Machine-learning estimates, not calculations

ML-predicted HSE06 run on HfO2 (space group Pca21), W_Hf-Y_Hf pair finished: charge-conserving binding energy for W_Hf(+1) + Y_Hf(-1) → W_Hf–Y_Hf(0) = 0.3 eV
ML-HSE06 run on rutile SnO2, nearest-neighbour configuration of an interstitial C atom and substitutional Zn on the Sn site finished: binding energy (positive if they attract) (between neutral defects) = 6.03 eV
ML-estimated HSE06 run on 4H-SiC (space group P63mc), complex of an interstitial Ni atom and vanadium incorporated on the Si sublattice finished: binding energy (positive if they attract) (between neutral defects) = 0.79 eV
estimated HSE06 run on wurtzite AlN (space group P63mc), complex of gallium in place of one nitrogen atom and an iron interstitial finished: binding energy (positive if they attract) (Fermi level at the conduction band's bottom) = 0.79 eV
ML-HSE06 run on CuAu-I ordered InGaAs2 (space group P-4m2), nearest-neighbor pair of interstitial iron and a Cl_i interstitial, an ordered alloy finished: binding energy for E_F pinned at mid-gap = 0.5 eV
ML-predicted HSE06 run on β-Ga2O3, P_Ga-V_Ga complex finished: energy lowering upon pairing, P_Ga(+2) + v_Ga(-1) → P_Ga–v_Ga(+1) = 1.39 eV
ML-HSE06 run on zinc-blende GaAs (space group F-43m), first-neighbour pair formed by Ti at a site normally held by Ga and the La-on-Ga substitution finished: defect-pair binding energy for La_Ga(0) + Ti_Ga(0) → La_Ga–Ti_Ga(0) = 0.09 eV
ML-predicted HSE06 run on rutile GeO2 (space group P42/mnm), one F atom in place of a host O atom in the first coordination shell of Sr occupying one Ge site finished: binding energy (positive if they attract) (F_O(+1) + Sr_Ge(-1) → F_O–Sr_Ge(0)) = 1.36 eV
ML-estimated HSE06 run on bixbyite Y2O3, nearest-neighbour configuration of Ta at a site normally held by Y and Cl on the O sublattice finished: binding energy of the pair in charge state +1 = 0.75 eV
estimated HSE06 run on wurtzite GaN, complex of the Be_i defect and one Be atom in an interstitial position at nearest-neighbour separation finished: Fermi-level-dependent binding energy at the valence band's top = -1.53 eV
surrogate HSE06 run on β-Si3N4, nearest-neighbor pair of sodium in place of one silicon atom and magnesium on the silicon site finished: reaction energy gain for Mg_Si(-1) + Na_Si(0) → Mg_Si–Na_Si(-1) = 1.27 eV
ML-predicted HSE06 run on diamond, nearest-neighbour configuration of a single B atom replacing C and the C vacancy finished: binding energy with the Fermi level at mid-gap = 1.92 eV
surrogate HSE06 run on theta-Al2O3, nearest-neighbor pair of nitrogen substituting for oxygen and carbon in place of one oxygen atom finished: binding energy (positive if they attract) (C_O(0) + N_O(-1) → C_O–N_O(-1)) = 0.93 eV
ML-estimated HSE06 run on monoclinic ZrO2, Mo substituting for Zr and the Ba_Zr substitutional defect side by side finished: complex binding energy for total charge -2 = 0.19 eV
ML-predicted HSE06 run on HfZrO4 (space group Pc), Zn on the Zr sublattice in the first coordination shell of the Mn-on-Hf substitution, an ordered alloy finished: binding energy of the pair in charge state +2 = 0.54 eV
ML-estimated HSE06 run on bulk 2H-MoS2, complex of Re substituting for Mo and a W atom occupying a Mo site finished: stabilization energy of the pair in Re_Mo(0) + W_Mo(0) → Re_Mo–W_Mo(0) = -0.17 eV
ML-HSE06 run on hexagonal La2O3 (space group P-3m1), Ca_La-Mo_La complex finished: E_B (neutral) = 3.5 eV
surrogate HSE06 run on c-BAs, In replacing a B atom next to O replacing an As atom finished: binding energy (positive if they attract) (In_B(0) + O_As(0) → In_B–O_As(0)) = 1.42 eV
ML-predicted DFT-HSE06 run on ZnO (zinc oxide), vanadium interstitial defect neighboring a hydrogen interstitial defect finished: association energy for H_i⁺¹ + vanadium_i⁺¹ → (H_i–vanadium_i)⁺² (positive means attraction) = -0.21 eV
surrogate HSE06 run on diamond cubic Si, substitutional P on the Si site and Li at an interstitial site on neighbouring sites finished: equilibrium binding energy at mid-gap = -0.55 eV
ML-estimated HSE06 run on diamond-cubic Ge, Si substituting for Ge with Pd on the Ge sublattice as its nearest neighbour finished: binding energy (positive if they attract) (between neutral defects) = 0.07 eV
ML-predicted HSE06 run on Cu2O (space group Pn-3m), Ca at a site normally held by Cu paired with substitutional Ni on the Cu site at nearest-neighbour distance finished: binding energy for Ca_Cu(+1) + Ni_Cu(-1) → Ca_Cu–Ni_Cu(0) = 0.71 eV
surrogate HSE06 run on HfSiO4 (space group I41/amd), Y on Hf's site next to a vacancy of Hf finished: binding energy of the -5 complex = -1.12 eV
surrogate HSE06 run on zinc-blende GaSb, Sn on the Ga site beside Si at a Ga site finished: binding energy (attraction positive) for Si_Ga(+1) + Sn_Ga(+1) → Si_Ga–Sn_Ga(+2) = -0.21 eV